Estimates, from a fitted model

Table. ML-estimated cell parameter a [Angstrom].
Tl$_{2}$KWF$_{6}$ (Fm$\bar{3}$m, No. 225): 9.2
I4/mmm PrB2Pt2N: 3.91
B$_{2}$PW$_{5}$ (I4/mcm, No. 140): 6.04
La$_{1.98}$Lu$_{0.02}$C$_{2.949}$ (I$\bar{4}$3d, No. 220): 9.7
Ge$_{0.85}$Zr$_{0.15}$Sb$_{4}$Te$_{7}$ (P$\bar{3}$m1, No. 164): 4.24
P4/nmm CaCuBrO: 3.85
Ti$_{0.95}$Hf$_{0.05}$C (Fm$\bar{3}$m, No. 225): 4.68
BaPtSn (P2$_{1}$3, No. 198): 7.5